| Formula | Symmetry | Theory | Static k value |
|---|---|---|---|
| Na2Co(H2P2O7)2·2H2O | P-1, no. 2 | ML-r2SCAN+U and HSE06 | 5.38 |
| WO(PO4) | P212121 | ML-PBEsol+U | 11.8 |